Surrogate-model predictions

## Cmcm ZrGe2(010) on Pna21 MgGeN2(010)
ML-estimated r²SCAN+rVV10 results
remark: this method failed a lab check: work of separation
work of separation: 2.68 J/m²

## Cs₂O(101̄4) [R3̄m] grown on CsPbCl₃(110) [Pm3̄m]
ML-estimated r²SCAN+rVV10 results
work of separation: 0.71 J/m²

## InS(010) [Pnnm] grown on Cs₂HgO₂(101) [I4/mmm]
ML-estimated r²SCAN+rVV10 results
work of separation: 0.3 J/m²

## TiAl(101)/Sr-terminated SrZrO₃(010)
ML-estimated r²SCAN+rVV10 results
remark: this method failed a lab check: a work of adhesion's change between two substrates
work of separation: 1.09 J/m²